Task: estimate the ML-r2SCAN+rVV10, from the Fermi surface result for Cl1 Cu4 S1 Te2 (space group I-42m, #121).
Answer: average plasma frequency ω<sub>p</sub> 3.25 eV

Q: What does ML-r²SCAN give for TaNbSi (space group Pnma)?
A: The unscreened plasma frequency ω<sub>p</sub> from the r²SCAN functional is 3.56 eV.